Q: What does ML-r2SCAN give for Ni3Pt2RhSc3 [P-62m, No. 189]?
A: The universal anisotropy index is 0.54.

Q: What does ML-r2SCAN give for La4Y2Sc3Ga9Pd12 [Cmmm, No. 65]?
A: The universal anisotropy index is 0.205.

Task: estimate the ML-r2SCAN result for Sc2RuZn4 [P4/nmm, No. 129].
Answer: universal anisotropy index 0.38

Task: estimate the ML-r2SCAN result for Ba2In2Ga [C2/m, No. 12].
Answer: universal anisotropy index 0.66

Task: estimate the ML-r2SCAN result for Li2Tm3Sn3 [Cmcm, No. 63].
Answer: universal anisotropy index 0.30

Q: What does ML-r2SCAN give for Zr6TlFe [I4/mmm, No. 139]?
A: The universal anisotropy index is 1.03.

Task: estimate the ML-r2SCAN result for MgCrO3Cl [P1, No. 1].
Answer: universal anisotropy index 1.91

Q: What does ML-r2SCAN give for CaY3O5(OH) [Pna21, No. 33]?
A: The universal anisotropy index is 0.126.

Task: estimate the ML-r2SCAN result for Sc3CuZn [Cmcm, No. 63].
Answer: universal anisotropy index 0.52

Q: What does ML-r2SCAN give for Ta2Zr3Fe [R-3m, No. 166]?
A: The universal anisotropy index is 0.33.

Task: estimate the ML-r2SCAN+rVV10 result for Cs2Ca2Zn2Cd4Se11 [I-4, No. 82].
Answer: universal anisotropy index 0.92

Task: estimate the ML-r2SCAN result for LaPd2Au [Pmma].
Answer: universal anisotropy index 0.62

Task: estimate the ML-r2SCAN result for SrPd(SO4)2 [R-3, No. 148].
Answer: universal anisotropy index 0.83

Q: What does ML-r2SCAN give for Dy6Ti2CoGe7 [C2/m, No. 12]?
A: The universal anisotropy index is 0.218.

Q: What does ML-r2SCAN give for Li4GaH4 [I4/m, No. 87]?
A: The universal anisotropy index is 0.99.

Task: estimate the ML-r2SCAN result for Cu2TiCo [P4/mmm, No. 123].
Answer: universal anisotropy index 1.89

Task: estimate the ML-r2SCAN result for La3Mn2Ge4 [C2/m, No. 12].
Answer: universal anisotropy index 0.30

Task: estimate the ML-r2SCAN result for Sc3WN3 [Cmcm, No. 63].
Answer: universal anisotropy index 0.089

Q: What does ML-r2SCAN give for NaCeOsH6 [F-43m, No. 216]?
A: The universal anisotropy index is 0.146.

Q: What does ML-r2SCAN+U give for Ba2PtFe10Sn2O22 [P-3m1, No. 164]?
A: The universal anisotropy index is 0.226.

Task: estimate the ML-r2SCAN result for TiRhPtIn [I-4m2, No. 119].
Answer: universal anisotropy index 0.98

Task: estimate the ML-r2SCAN result for Li4Sc3In3SnS12 [P4122].
Answer: universal anisotropy index 0.44

Q: What does ML-r2SCAN give for Y2ScTi3N6 [C2/m, No. 12]?
A: The universal anisotropy index is 0.0285.

Task: estimate the ML-r2SCAN result for Hf4Cu3Si8Ru [Cc, No. 9].
Answer: universal anisotropy index 0.231

Task: estimate the ML-r2SCAN result for Ca3Sc3RhSi2 [Amm2, No. 38].
Answer: universal anisotropy index 0.50

Q: What does ML-r2SCAN give for Y2TiNbFe2Ge8 [Cmcm, No. 63]?
A: The universal anisotropy index is 0.201.

Task: estimate the ML-r2SCAN result for LaYPtAu [Pmm2, No. 25].
Answer: universal anisotropy index 0.54

Task: estimate the ML-r2SCAN result for In6Ga2TeSe3S16 [P-1].
Answer: universal anisotropy index 1.27

Task: estimate the ML-r2SCAN result for Sr6Nb2O11 [P1, No. 1].
Answer: universal anisotropy index 0.199

Task: estimate the ML-r2SCAN result for Ba3MgRhO6 [R-3c, No. 167].
Answer: universal anisotropy index 0.29

Q: What does ML-r2SCAN give for Au2P2S6 [C2/c, No. 15]?
A: The universal anisotropy index is 5.0.

Task: estimate the ML-r2SCAN result for SrMo2O4(PO4)2 [P63mc, No. 186].
Answer: universal anisotropy index 0.85